Estimates for ideal, clean interfaces

Calculations on CoAl(110) on Nb2O5(111) (B-type pentoxide structure) with surrogate r2SCAN+rVV10 (remark: this method failed a lab check: a work of adhesion's change between two substrates) yield a separation work of 1.3 J/m^2.
Calculations on Cu(001) on VC(110) (rock salt structure) with surrogate r2SCAN+rVV10 (remark: this method has passed no lab check, and failed one on pairs that react) yield a separation work of 3.8 J/m^2.
Calculations on HfB2(11-20) (P6/mmm) with a Ti2O3(01-12) (R-3c) overlayer with surrogate r2SCAN+rVV10 yield an ideal work of separation (W_sep) of 2.6 J/m^2.
Calculations on SnF3(110) (Fm-3m) with an Ag3PO4(110) (P-43n) overlayer with surrogate r2SCAN+rVV10 yield an ideal work of separation (W_sep) of 0.6 J/m^2.
Calculations on LuPO4(100) (I41/amd) with a Li(110) (Im-3m) overlayer with surrogate r2SCAN+rVV10 (remark: this method failed a lab check: work of separation) yield an ideal work of separation (W_sep) of 1 J/m^2.
Calculations on RuS2(100) (Pa-3) with a LaOF(001) (P4/nmm) overlayer with surrogate r2SCAN+rVV10 yield an ideal work of separation (W_sep) of 1.3 J/m^2.
With surrogate r2SCAN+rVV10, we obtain for Fd-3m YRh2(100) on I-42m Cu2ZnGeS4(001) (remark: this method failed a lab check: work of separation) an ideal work of separation (W_sep) of 2.4 J/m^2.
Calculations on RbHoS2(0001) (R-3m) with a Tm(0001) (P63/mmc) overlayer with surrogate r2SCAN+rVV10 (remark: this method failed a lab check: work of separation) yield an ideal work of separation (W_sep) of 0.3 J/m^2.
Calculations on Ti3AlC(100) (Pm-3m) with an Au(100) (Fm-3m) overlayer with surrogate r2SCAN+rVV10 yield an ideal work of separation (W_sep) of 3.9 J/m^2.
With surrogate r2SCAN+rVV10, we obtain for Im-3m Li(100) on Fd-3m ScNi2(111) an ideal work of separation (W_sep) of 2.3 J/m^2.
Calculations on Co(0001) (P63/mmc) with a PdCu3(110) (Pm-3m) overlayer with surrogate r2SCAN+rVV10 yield an ideal work of separation (W_sep) of 3 J/m^2.
With surrogate r2SCAN+rVV10, we obtain for SrPd2(100) (Fd-3m) with a Pt2Si3(10-10) (P63/mmc) overlayer an ideal work of separation (W_sep) of 2.6 J/m^2.
Calculations on Ba3GeO(010) (Pnma) with a NaMgF3(101) (Pnma) overlayer with surrogate r2SCAN+rVV10 yield an ideal work of separation (W_sep) of 0.9 J/m^2.
With surrogate r2SCAN+rVV10, we obtain for Fm-3m Na2S(111) on P4mm BaTiO3(210) an ideal work of separation (W_sep) of 0.9 J/m^2.
With surrogate r2SCAN+rVV10, we obtain for Cu2SnTe3(121) (Imm2) with a Mo(100) (Im-3m) overlayer an ideal work of separation (W_sep) of 2.9 J/m^2.
Calculations on R-3m SrCN2(01-12) on F-43m ZnS(110) with surrogate r2SCAN+rVV10 yield an ideal work of separation (W_sep) of 1.1 J/m^2.